Properties predicted by machine learning for materials that may not exist.

Compound; Symmetry; Method; Energy separation to the next valence band of the same spin [eV]
MnAl2TiO6; R3; ML-r2SCAN+U; 0.018
Na2UF6; C2; ML-DFT (r2SCAN); 0.016
Ba5Y8Ni4O21; I4/m; ML-r2SCAN+U; 0.028
LiAgPuI6; P-31c; ML-r2SCAN+rVV10; 0.004
Na2RuBr6; C2/m; ML-r2SCAN+U+rVV10; 0.309
Ag2NiFeF7; C2/c; ML-r2SCAN+U; 0.001
KNaFe2Br8; C2/m; ML-r2SCAN+U+rVV10; 0.008
Na3LuPu3Fe2O18; P312; ML-DFT (r2SCAN); 0.055